At the ML-DFT-HSE06 level, interstitial H in KSmGeSe4 [P21] (remark: further charges may be stable; 4f levels left out) shows a charge-state transition level (+/0) referenced to the VBM of 1.54 eV. At the ML-r²SCAN+rVV10 level, glassy 58Ga2O3–42La2O3 (mol%) (remark: a learned potential made the glass) shows a dens. of 5.67 g/cm3.